* FeVSi2O6 (C2): ML-r2SCAN+U spacing of the two lowest conduction bands in the spin channel of the CBM 0.17 eV
* LaCoInO5 (R-3): ML-r2SCAN+U spacing of the two lowest conduction bands in the spin channel of the CBM 0.06 eV
* NiLiFe(AsO4)F (Pnma): ML-r2SCAN+U spacing of the two lowest conduction bands in the spin channel of the CBM 0.00 eV
* Mn7Ge3O14 (P2_1): ML-r2SCAN+U spacing of the two lowest conduction bands in the spin channel of the CBM 0.05 eV
* BiMnO(AcO4) (P2_1): ML-r2SCAN+U spacing of the two lowest conduction bands in the spin channel of the CBM 0.20 eV
* CeSc2TlF12 (Fm-3m): ML-r2SCAN+U spacing of the two lowest conduction bands in the spin channel of the CBM 0.14 eV
* RbCeCl6 (R-3): ML-r2SCAN+rVV10 spacing of the two lowest conduction bands in the spin channel of the CBM 0.02 eV
* SnMnTeO6 (P312): ML-r2SCAN+U spacing of the two lowest conduction bands in the spin channel of the CBM 2.15 eV
* AgCuF6 (C2/m): ML-r²SCAN spacing of the two lowest conduction bands in the spin channel of the CBM 0.14 eV
* Mn2HfS6 (C2/m): ML-r2SCAN+rVV10 spacing of the two lowest conduction bands in the spin channel of the CBM 0.04 eV
* Ba3Cr2O8 (R-3m): ML-r²SCAN spacing of the two lowest conduction bands in the spin channel of the CBM 0.05 eV
* Mn3FeCo8O16 (Cm): ML-r2SCAN+U spacing of the two lowest conduction bands in the spin channel of the CBM 0.04 eV
* ScCrO2Br2 (Pmm2): ML-r2SCAN+U+rVV10 spacing of the two lowest conduction bands in the spin channel of the CBM 0.41 eV
* KSn2VBr8 (P-1): ML-r2SCAN+U+rVV10 spacing of the two lowest conduction bands in the spin channel of the CBM 1.17 eV
* MnThSi2O7 (C2): ML-r²SCAN spacing of the two lowest conduction bands in the spin channel of the CBM 0.39 eV
* CoMn2Te2O10 (P-1): ML-r2SCAN+U spacing of the two lowest conduction bands in the spin channel of the CBM 0.34 eV
* GdMnNbO6 (P4_2nm): ML-r2SCAN+U spacing of the two lowest conduction bands in the spin channel of the CBM 0.12 eV
* K3Li3MnBr8 (R-3m): ML-r2SCAN+U+rVV10 spacing of the two lowest conduction bands in the spin channel of the CBM 0.09 eV
* TlCeP4O12 (C2/c): ML-r2SCAN+U spacing of the two lowest conduction bands in the spin channel of the CBM 0.00 eV
* CaCr2SnO6 (R3): ML-r2SCAN+U spacing of the two lowest conduction bands in the spin channel of the CBM 0.26 eV
* Rb2LaU2O7 (I4/mmm): ML-r2SCAN+U spacing of the two lowest conduction bands in the spin channel of the CBM 0.01 eV
* Na3Ce3Al2Si3Te3S12 (P21/c): ML-r2SCAN+rVV10 spacing of the two lowest conduction bands in the spin channel of the CBM 0.00 eV
* LiAgCeBr6 (P-31c): ML-r2SCAN+rVV10 spacing of the two lowest conduction bands in the spin channel of the CBM 0.00 eV
* NaTlNpBr6 (P-31c): ML-r2SCAN+U spacing of the two lowest conduction bands in the spin channel of the CBM 0.00 eV
* MgFe5V6O24 (P-1): ML-r2SCAN+U spacing of the two lowest conduction bands in the spin channel of the CBM 0.04 eV
* Ni3RhF9 (Cc): ML-r²SCAN spacing of the two lowest conduction bands in the spin channel of the CBM 0.04 eV
* PbZnCo2F8 (Pc): ML-r2SCAN+U spacing of the two lowest conduction bands in the spin channel of the CBM 0.07 eV
* C38H24Co2Br6O10 (P-1): ML-r2SCAN+rVV10 spacing of the two lowest conduction bands in the spin channel of the CBM 0.03 eV
* MnSnSiO6 (P4_2nm): ML-r2SCAN+U spacing of the two lowest conduction bands in the spin channel of the CBM 0.13 eV
* C4H4ClCuO4PS (P2_1/c): ML-r2SCAN+rVV10 spacing of the two lowest conduction bands in the spin channel of the CBM 0.00 eV
* TlInCeCl6 (P-31c): ML-r2SCAN+U spacing of the two lowest conduction bands in the spin channel of the CBM 0.00 eV
* KTeCeSe3 (C2): ML-r2SCAN+rVV10 spacing of the two lowest conduction bands in the spin channel of the CBM 0.07 eV